# A fitted model's guesses for known or invented materials

At the ML-HSE06 hybrid DFT level, tetragonal Ba3S2SeSnSr2 in P4_2/nnm shows a predicted band gap with SOC of 0.06 eV.